Machine-learning estimates, not calculations

Crystal; Space group; Case; Theory; Remark; Result
germanium (Ge); -; Ag_Ge–C_Ge complex; ML-DFT-HSE06; -; binding energy (positive if they attract) (Fermi level at the valence band's top) 0.6 eV
HfO2; Pca21; vacancy of Hf next to a vacancy of Hf; ML-estimated DFT-HSE06; -; binding energy (positive if they attract) (between neutral defects) 1.51 eV
β-Si3N4; P63/m; Hf on Si's site next to a vacancy of Si; estimated DFT-HSE06; -; binding energy (positive if they attract) (Hf_Si(0) + v_Si(-3) → Hf_Si–v_Si(-3)) 1.29 eV
β-Ga2O3; C2/m; interstitial K next to interstitial N; ML-predicted DFT-HSE06; shallow levels aren't counted; transition level below conduction band (+2/+1) 2.2 eV
cadmium telluride (CdTe); -; diffusion of Cd-site Hf via Cd vacancies, doubly negative; estimated DFT-r2SCAN; -; migration barrier 1.43 eV
silicon (Si); -; Cl_i–F_i complex; ML-DFT-HSE06; -; binding energy (positive if they attract) (Fermi level at mid-gap) 0.87 eV
HZO (HfZrO4); Pc, no. 7; C_O–F_i complex, ordered arrangement of the alloy atoms; ML-DFT-HSE06; shallow levels aren't counted; transition level above valence band (+1/0) 3.29 eV
theta-alumina; -; Fe_Al–S_O complex; ML-DFT-HSE06; shallow levels aren't counted; transition level above valence band (-1/-2) 6.39 eV
gallium nitride (GaN); -; Ga_i–Mn_i complex; ML-predicted DFT-HSE06; -; binding energy (positive if they attract) (Fermi level at the valence band's top) -2.53 eV
IGZO (InGaZnO4); P2/m, no. 10; Fe_In–H_i complex, ordered arrangement of the alloy atoms; ML-estimated DFT-HSE06; shallow levels aren't counted; transition level above valence band (+2/+1) 0.03 eV
cubic Y2O3; Ia-3; interstitial Cu next to interstitial N; estimated DFT-HSE06; -; binding energy (positive if they attract) (Cu_i(+1) + N_i(0) → Cu_i–N_i(+1)) 0.64 eV
wurtzite ZnO; P63mc; C on Zn's site next to interstitial Be; surrogate DFT-HSE06; -; binding energy (positive if they attract) (between neutral defects) 2.26 eV
silicon carbide (SiC); F-43m, no. 216; diffusion of interstitial Ti, 3C, net charge 0; estimated DFT-r2SCAN; -; migration barrier 2.51 eV
titanium disilicide (TiSi2); Fddd, no. 70; diffusion of interstitial F, C54; estimated DFT-r2SCAN; -; migration barrier 0.9 eV
zinc-blende ZnS; F-43m; interstitial Be next to interstitial H; estimated DFT-HSE06; -; binding energy (positive if they attract) (Be_i(+2) + H_i(-1) → Be_i–H_i(+1)) 2.11 eV
boron nitride (BN); P63/mmc, no. 194; diffusion of interstitial Y, hexagonal, triply positive; estimated DFT-HSE06; -; migration barrier 0.86 eV
magnesium oxide (MgO); -; Ga_O–Hf_Mg complex; ML-DFT-HSE06; -; binding energy (positive if they attract) (Ga_O(+5) + Hf_Mg(+2) → Ga_O–Hf_Mg(+7)) -2.82 eV
zinc-blende GaAs; F-43m; Ga on As's site next to Sr on Ga's site; ML-predicted DFT-HSE06; -; binding energy (positive if they attract) (Fermi level at the valence band's top) 1.06 eV
hafnium silicate (HfSiO4); I41/amd, no. 141; Be_Si–Nb_Hf complex; estimated DFT-HSE06; -; binding energy (positive if they attract) (between neutral defects) 3.12 eV
α-quartz germanium dioxide; P3121, no. 152; Mg_Ge–Ti_Ge complex; ML-predicted DFT-HSE06; -; binding energy (positive if they attract) (between neutral defects) 0.7 eV
rutile TiO2; P42/mnm; Sc on Ti's site next to W on Ti's site; ML-DFT-HSE06; -; binding energy (positive if they attract) (Sc_Ti(-1) + W_Ti(0) → Sc_Ti–W_Ti(-1)) 0.06 eV
fluorite calcium fluoride; -; Cl_F–K_Ca complex; ML-predicted DFT-HSE06; -; binding energy (positive if they attract) (Cl_F(+2) + K_Ca(+1) → Cl_F–K_Ca(+3)) 0.93 eV
rutile SnO2; P42/mnm; B on Sn's site next to Ca on Sn's site; surrogate DFT-HSE06; shallow levels aren't counted; transition level below conduction band (0/-1) 1.79 eV
ZrN; Fm-3m; Ru migration by the vacancy mechanism, rock-salt, on Zr's site, paired with a vacancy of Zr; ML-DFT-r2SCAN; -; migration barrier 3.73 eV